Estimated by a model fitted to DFT

At the surrogate r2SCAN+rVV10 level, the cubic erbium antimonide (100)/rhombohedral nickel titanate (0001) interface (remark: this method failed a lab check: work of separation) shows a work of separation (WoS) of 1.71 J/m2.

At the surrogate r2SCAN+rVV10 level, the B1 thorium monoselenide (100)/cubic YZn (111) interface shows a work of separation (WoS) of 1.56 J/m2.

At the surrogate r2SCAN+rVV10 level, the tetragonal FeNi (101)/antifluorite potassium sulfide (111) interface (remark: this method failed a lab check: work of separation) shows a work of separation (WoS) of 0.41 J/m2.

According to surrogate r2SCAN+rVV10, the cubic rubidium selenide (110)/cubic strontium oxide (100) interface has a work of separation (WoS) of 0.32 J/m2.

According to surrogate r2SCAN+rVV10, Fd-3m LaPt2(111) on P-3m1 Ge2Sb2Te5(0001) (remark: this method failed a lab check: work of separation) has a work of separation (WoS) of 1.58 J/m2.

At the surrogate r2SCAN+rVV10 level, AgMg (110)/alumina (01−12) (corundum structure) (remark: this method failed a lab check: a work of adhesion's change between two substrates) shows an interfacial cleavage energy of 1.19 J/m2.

According to surrogate r2SCAN+rVV10, the tetragonal PaAs2 (001)/orthorhombic calcium stannate (010) interface (remark: this method failed a lab check: work of separation) has a work of separation (WoS) of 2.2 J/m2.

At the surrogate r2SCAN+rVV10 level, C2/m CoGe(100) on I4/mmm Li2CN2(101) (remark: this method failed a lab check: work of separation) shows a work of separation (WoS) of 0.67 J/m2.

At the surrogate r2SCAN+rVV10 level, the β-Co (110)/cubic niobium-tin (110) interface shows a work of separation (WoS) of 4.68 J/m2.

At the surrogate r2SCAN+rVV10 level, the cubic MgAg (100)/Cu3Au-type HfIr3 (110) interface shows a work of separation (WoS) of 3.72 J/m2.

According to surrogate r2SCAN+rVV10, Fm-3m Mg2Sn(110) on P212121 BeO2H2(001) has a work of separation (WoS) of 0.83 J/m2.

According to surrogate r2SCAN+rVV10, the hexagonal rhenium (0001)/orthorhombic Cu2SnTe3 (010) interface has a work of separation (WoS) of 2.02 J/m2.